# Properties predicted by machine learning for known or invented materials (not first-principles results)

amorphous Ge69Al21Y10 oxide / ML-r2SCAN (remark: a learned potential made the glass) / energy of formation -2.44 eV atom⁻¹
amorphous Sb30Si8Se53S9 / ML-r²SCAN+D3 (remark: a learned potential made the glass) / energy of formation -0.26 eV atom⁻¹
amorphous Si61Sr33La6 oxynitride with 27% N / ML-r2SCAN (remark: a learned potential made the glass) / energy of formation -2.59 eV atom⁻¹
non-crystalline SiSbTeSe (atomic ratio Si:Sb:Te:Se = 23:9:10:58) / ML-r²SCAN+D3 (remark: a learned potential made the glass) / energy of formation -0.30 eV atom⁻¹
amorphous Ge12Se11Ga77 / ML-r²SCAN+D3 (remark: a learned potential made the glass) / energy of formation -0.41 eV atom⁻¹
amorphous Si14Sb10Te76 / ML-r²SCAN+D3 (remark: a learned potential made the glass) / energy of formation 0.05 eV atom⁻¹
non-crystalline Ti–Si–O–N (18.3 at.% Ti, 17.6 at.% Si, 48.7 at.% O and 15.4 at.% N) / ML-r2SCAN (remark: a learned potential made the glass) / energy of formation -2.44 eV atom⁻¹
non-crystalline GeSbSeS (atomic ratio Ge:Sb:Se:S = 37:8:48:7) / ML-r²SCAN+D3 (remark: a learned potential made the glass) / energy of formation -0.15 eV atom⁻¹
non-crystalline AsSbSeS (atomic ratio As:Sb:Se:S = 34:14:24:28) / ML-r²SCAN+D3 (remark: a learned potential made the glass) / energy of formation -0.08 eV atom⁻¹
non-crystalline SiAsSbS (atomic ratio Si:As:Sb:S = 3:20:8:69) / ML-r²SCAN+D3 (remark: a learned potential made the glass) / energy of formation -0.10 eV atom⁻¹
non-crystalline Si–Mg–Ti–O–N (18.4 at.% Si, 15.9 at.% Mg, 6.5 at.% Ti, 46.2 at.% O and 13 at.% N) / ML-r2SCAN (remark: a learned potential made the glass) / energy of formation -2.52 eV atom⁻¹
non-crystalline GaGeSbTe (atomic ratio Ga:Ge:Sb:Te = 39:13:23:25) / ML-r²SCAN+D3 (remark: a learned potential made the glass) / energy of formation -0.15 eV atom⁻¹
amorphous Si78Ag22 oxide / ML-r2SCAN (remark: a learned potential made the glass) / energy of formation -2.64 eV atom⁻¹
amorphous La54Ti40Si6 oxide / ML-r2SCAN (remark: a learned potential made the glass) / energy of formation -3.35 eV atom⁻¹
non-crystalline GeAsS (atomic ratio Ge:As:S = 27:24:49) / ML-r²SCAN+D3 (remark: a learned potential made the glass) / energy of formation -0.14 eV atom⁻¹
non-crystalline GaGeSbSe (atomic ratio Ga:Ge:Sb:Se = 8:39:13:40) / ML-r²SCAN+D3 (remark: a learned potential made the glass) / energy of formation -0.13 eV atom⁻¹
non-crystalline Si16.5La12.1Al8.1O63.3 / ML-r2SCAN (remark: a learned potential made the glass) / energy of formation -3.27 eV atom⁻¹
non-crystalline GaGeAs (atomic ratio Ga:Ge:As = 27:42:31) / ML-r²SCAN+D3 (remark: a learned potential made the glass) / energy of formation -0.26 eV atom⁻¹
non-crystalline Si–Ta–Y–O–N (20.2 at.% Si, 10.3 at.% Ta, 3.8 at.% Y, 53.9 at.% O and 11.8 at.% N) / ML-r2SCAN (remark: a learned potential made the glass) / energy of formation -2.62 eV atom⁻¹
non-crystalline GeSiTe (atomic ratio Ge:Si:Te = 15:19:66) / ML-r²SCAN+D3 (remark: a learned potential made the glass) / energy of formation 0.04 eV atom⁻¹
amorphous La51Si34Sr15 oxide / ML-r2SCAN (remark: a learned potential made the glass) / energy of formation -3.43 eV atom⁻¹
non-crystalline Y17.4Si17.4Sr2.2O63 / ML-r2SCAN (remark: a learned potential made the glass) / energy of formation -3.39 eV atom⁻¹
non-crystalline Si24.3Sr8.7Ti3.3O63.8 / ML-r2SCAN (remark: a learned potential made the glass) / energy of formation -3.05 eV atom⁻¹
amorphous (Al2O3)0.718(La2O3)0.223(SiO2)0.058 / ML-r2SCAN (remark: a learned potential made the glass) / energy of formation -3.28 eV atom⁻¹
amorphous Si71Al29 oxynitride with 7% N / ML-r2SCAN (remark: a learned potential made the glass) / energy of formation -2.79 eV atom⁻¹
non-crystalline Si–Y–Ti–O–N (22.7 at.% Si, 11.7 at.% Y, 2.2 at.% Ti, 55.8 at.% O and 7.6 at.% N) / ML-r2SCAN (remark: a learned potential made the glass) / energy of formation -2.97 eV atom⁻¹
amorphous Ge38Si28Te34 / ML-r²SCAN+D3 (remark: a learned potential made the glass) / energy of formation 0.05 eV atom⁻¹
non-crystalline GaSiS (atomic ratio Ga:Si:S = 28:29:43) / ML-r²SCAN+D3 (remark: a learned potential made the glass) / energy of formation -0.41 eV atom⁻¹
non-crystalline GaGeAsS (atomic ratio Ga:Ge:As:S = 11:5:11:73) / ML-r²SCAN+D3 (remark: a learned potential made the glass) / energy of formation -0.19 eV atom⁻¹
non-crystalline Si28.8Sc5.5O65.8 / ML-r2SCAN (remark: a learned potential made the glass) / energy of formation -3.01 eV atom⁻¹
non-crystalline Si23.6Mg10.5Sc3.4O62.6 / ML-r2SCAN (remark: a learned potential made the glass) / energy of formation -2.98 eV atom⁻¹
non-crystalline Al–Si–O–N (23 at.% Al, 15.4 at.% Si, 54.2 at.% O and 7.4 at.% N) / ML-r2SCAN (remark: a learned potential made the glass) / energy of formation -2.77 eV atom⁻¹